Machine-learning estimates, not calculations

surrogate HSE06 gives the Be_Hf-Cu_i complex in monoclinic HfO2 (remark: shallow levels aren't counted) a position of the +2/+1 level above the VBM of 0.55 eV.